Machine-learning estimates, not calculations

Calculations on the La(Zr)–Vac(Hf) pair in monoclinic ordered Hf0.5Zr0.5O2 (#7) (ordered alloy structure) with ML-predicted HSE06 yield a binding energy (positive if they attract) (La_Zr(-1) + v_Hf(-2) → La_Zr–v_Hf(-3)) of 0.61 eV.

With ML-estimated HSE06, we obtain for the Be(In)–La(In) pair in bixbyite In2O3 (#206) a binding energy (positive if they attract) (Be_In(0) + La_In(0) → Be_In–La_In(0)) of 0.58 eV.

With surrogate HSE06, we obtain for the In(Ga)–Na(Ga) pair in β-Ga2O3 a binding energy (positive if they attract) (In_Ga(0) + Na_Ga(+1) → In_Ga–Na_Ga(+1)) of 0.05 eV.

Calculations on the C(Zn)–Sb(Zn) pair in wurtzite ZnO with surrogate HSE06 yield a binding energy (positive if they attract) (Fermi level at the valence band's top) of -1.5 eV.

With ML-HSE06, we obtain for the C(Zr)–F(i) pair in monoclinic ZrO2 a binding energy (positive if they attract) (C_Zr(+1) + F_i(0) → C_Zr–F_i(+1)) of 1.13 eV.

With ML-predicted HSE06, we obtain for the Ge(Al)–Be(i) pair in w-AlN a binding energy (positive if they attract) (between neutral defects) of 1.17 eV.

With surrogate HSE06, we obtain for interstitial Cu next to interstitial Na in HfO2 (Pca21) a binding energy (positive if they attract) (Cu_i(-1) + Na_i(-1) → Cu_i–Na_i(-2)) of 0.66 eV.

With surrogate HSE06, we obtain for the Ca(Al)–P(O) pair in θ-Al2O3 (#12) a binding energy (positive if they attract) (Ca_Al(-1) + P_O(+1) → Ca_Al–P_O(0)) of 0.85 eV.

With estimated HSE06, we obtain for the Cl(Sb)–Te(Sb) pair in GaSb-I a binding energy (positive if they attract) (Fermi level at mid-gap) of 0.26 eV.

With ML-estimated HSE06, we obtain for the Zr(Hf)–Vac(O) pair in hafnon (HfSiO4) a binding energy (positive if they attract) (Zr_Hf(-1) + v_O(0) → Zr_Hf–v_O(-1)) of 0.49 eV.

Calculations on the Na(Ca)–Li(i) pair in α-CaF2 with surrogate HSE06 yield a binding energy (positive if they attract) (Na_Ca(0) + Li_i(+1) → Na_Ca–Li_i(+1)) of 0.38 eV.

Calculations on C on Si's site next to Sr on Si's site in α-quartz SiO2 (P3221) with surrogate HSE06 yield a binding energy (positive if they attract) (C_Si(0) + Sr_Si(-2) → C_Si–Sr_Si(-2)) of 1.33 eV.

With ML-HSE06, we obtain for the Mg(Ga)–Y(Ga) pair in wurtzite GaN a binding energy (positive if they attract) (Mg_Ga(-1) + Y_Ga(0) → Mg_Ga–Y_Ga(-1)) of 0.01 eV.

Calculations on interstitial Co next to interstitial Li in anatase TiO2 (I41/amd) with ML-HSE06 yield a binding energy (positive if they attract) (Fermi level at mid-gap) of -0.18 eV.

Calculations on the P(Si)–Si(i) pair in c-Si with ML-HSE06 yield a binding energy (positive if they attract) (P_Si(+1) + Si_i(-1) + e⁻ → P_Si–Si_i(-1)) of 1.51 eV.

Calculations on Fe on Ga's site next to Se on P's site in zinc-blende GaP (F-43m) with surrogate HSE06 yield a binding energy (positive if they attract) (Fe_Ga(0) + Se_P(+1) → Fe_Ga–Se_P(+1)) of 0.17 eV.